Machine-learning estimates, not calculations

According to estimated r²SCAN+rVV10, a film of hexagonal Ti2GaC (0001) on tetragonal ZnCN2 (110) (remark: this method failed a lab check: work of separation) has a work of interfacial separation of 2.48 J/m2.

According to estimated r²SCAN+rVV10, a film of face-centered cubic Al (111) on cubic LuPd (110) has a work of interfacial separation of 2.33 J/m2.